# Machine-learning estimates for real and hypothetical materials (not calculations)

LaYAuAl (F-43m, #216) / ML-DFT-r2SCAN / reflectance (550 nm) 54.9 %
SrPd<sub>4</sub>Zn<sub>2</sub>Al (R-3m, #166) / ML-DFT-r2SCAN / reflectance (550 nm) 62.0 %
Ca<sub>6</sub>V<sub>3</sub>ZnTeIr<sub>11</sub> (C2/m, #12) / ML-DFT-r2SCAN / reflectance (550 nm) 56.0 %
Y2PdPtGe4 (Amm2) / ML-DFT-r2SCAN / reflectance (550 nm) 49.8 %
Mg<sub>8</sub>Sc<sub>8</sub>In<sub>4</sub>C<sub>3</sub>Se<sub>3</sub>N<sub>6</sub> (P-3m1, #164) / ML-DFT-r2SCAN / reflectance (550 nm) 39.5 %
Hf<sub>2</sub>Sc<sub>3</sub>Ba<sub>3</sub> (R32, #155) / ML-DFT-r2SCAN / reflectance (550 nm) 54.2 %
TiRu<sub>4</sub>AlGe<sub>2</sub> (I4/mmm, #139) / ML-DFT-r2SCAN / reflectance (550 nm) 49.3 %
YRh<sub>2</sub>Zn<sub>3</sub> (P6/mmm, #191) / ML-DFT-r2SCAN / reflectance (550 nm) 50.5 %
Ag3InGa2 (P21/m) / ML-DFT-r2SCAN / reflectance (550 nm) 76.4 %
Li<sub>2</sub>Rh<sub>3</sub>La (Cmmm, #65) / ML-DFT-r2SCAN / reflectance (550 nm) 53.9 %
Fe<sub>3</sub>NiMoAs<sub>3</sub> (P-6m2, #187) / ML-DFT-r2SCAN / reflectance (550 nm) 50.9 %
Sr3Ir7Cu2 (P1) / ML-DFT-r2SCAN / reflectance (550 nm) 62.2 %
PdVTe<sub>5</sub> (Cmcm, #63) / ML-r2SCAN+rVV10 / reflectance (550 nm) 51.1 %
TaNb<sub>6</sub>PdPt<sub>2</sub>Au<sub>2</sub> (Pm-3, #200) / ML-DFT-r2SCAN / reflectance (550 nm) 62.5 %
Cr<sub>3</sub>TiTe<sub>6</sub> (P-31m, #162) / ML-DFT-r2SCAN / reflectance (550 nm) 38.0 %
WRhAl<sub>2</sub> (P4/mmm, #123) / ML-DFT-r2SCAN / reflectance (550 nm) 53.3 %